- Al3C3Cr4Y2 (C2/c, #15), (101) slab: ML-RPBE RPBE ΔE_ads(*S) -2.6 eV
- Cs2PoS2 (Cmc21), (110) surface: ML-RPBE energy of adsorption of CO (GGA-RPBE) -0.2 eV
- BMoW (Fmmm, #69), (100) slab: ML-BEEF-vdW, on RPBE's structures adsorption energy ΔE_H calculated with the BEEF-vdW functional -0.8 eV
- Mg3PtY4 (P4/mmm, #123), (110) slab: ML-RPBE RPBE ΔE_ads(*H) -0.8 eV
- Sc2Tc3Si4 (P21/c), (001) surface: ML-RPBE energy of adsorption of CO (GGA-RPBE) -2.1 eV
- Zn9Pd9Ru2Rh4 (P2/m), (110) surface: ML-r²SCAN Ead of H using r²SCAN -0.6 eV
- Al2Bi8La5Ti7 (P-31m, #162), (0001) slab: ML-RPBE energy of adsorption of COOH (GGA-RPBE) -1.8 eV
- DyV6Mg6 (P6/mmm), (0001) surface: ML-r²SCAN Ead of H using r²SCAN -0.8 eV
- La2Te3 (Fddd), (010) surface: ML-r²SCAN H2O adsorption energy (r2SCAN) -0.9 eV
- Cl2Se2Tc (C2/m, #12), (001) slab: an ML model of the study of adsorption in HSE06 (starting from r²SCAN+rVV10's structures) E_ads(H) from HSE06 0.7 eV
- Co3In (Pmmn), (100) surface: ML-RPBE energy of adsorption of OH (GGA-RPBE) 0.0 eV
- BFeMn (Cmcm, #63), (023) slab: ML-RPBE RPBE ΔE_ads(*H) -0.5 eV
- AsInSe (Pnma, #62), (210) slab: ML-r²SCAN Ead of N using r²SCAN 1.4 eV
- Hf2Lu3Mn9N8 (R-3m, #166), (10-11) slab: ML-RPBE RPBE ΔE_ads(*F) -2.1 eV
- CeCuS3Tl (Cmcm, #63), (112) slab: ML-BEEF-vdW, on RPBE's structures BEEF-vdW adsorption energy of OH 0.2 eV
- Co2V (Cmme, #67), (113) slab: ML-BEEF-vdW, on RPBE's structures BEEF-vdW adsorption energy of COOH -1.5 eV
- BiIn2Sn (Pmmn, #59), (102) slab: ML-r²SCAN Ead of H using r²SCAN 0.3 eV
- C2Mo5 (C2/c, #15), (100) slab: ML-RPBE RPBE ΔE_ads(*C) 1.1 eV
- NiO4WZn (Pnma, #62), (100) slab: ML-RPBE RPBE ΔE_ads(*N) 1.4 eV
- HfO4Ti (P2/c, #13), (010) slab: an ML model of the study of adsorption in HSE06+D4 (starting from r²SCAN+rVV10's structures) ΔE_ads of O (HSE06-D4) 3.2 eV
- Ag2SiTe3 (Imm2, #44), (010) slab: ML-r²SCAN CH3 adsorption energy (r2SCAN) 1.1 eV
- Ga2Nb3 (P4/mbm, #127), (211) slab: ML-RPBE RPBE ΔE_ads(*O) -2.2 eV
- BiCdRh (F-43m, #216), (100) slab: an ML model of the study of adsorption in HSE06 (starting from r²SCAN's structures) E_ads(Cl) from HSE06 -0.9 eV
- ClISn (Pmmn, #59), (010) slab: ML-RPBE RPBE ΔE_ads(*H) 1.4 eV
- Ge2La2Ra (I4/mmm, #139), (110) slab: ML-RPBE RPBE ΔE_ads(*C) 2.5 eV
- NiTi (Pm-3m, #221), (110) slab: ML-RPBE RPBE ΔE_ads(*H) -0.6 eV
- Co2NbGa (Fm-3m), (110) surface: ML-r²SCAN HCOO adsorption energy (r2SCAN) -2.9 eV
- AlLaNNi (P4/nmm, #129), (001) slab: ML-RPBE energy of adsorption of OH (GGA-RPBE) -1.3 eV
- Sn2TeTi6 (P-3m1, #164), (0001) slab: ML-RPBE RPBE ΔE_ads(*N) -2.8 eV
- C4HfScTi2 (P-3m1, #164), (0001) slab: an ML model of the study of adsorption in HSE06+D4 (starting from r²SCAN's structures) ΔE_ads of H (HSE06-D4) -1.6 eV
- CaGa3Zr2 (P6/mmm, #191), (11-20) slab: ML-r²SCAN Ead of O using r²SCAN -2.8 eV
- BiOSm3 (Pm-3m, #221), (110) slab: ML-RPBE RPBE ΔE_ads(*N) -1.8 eV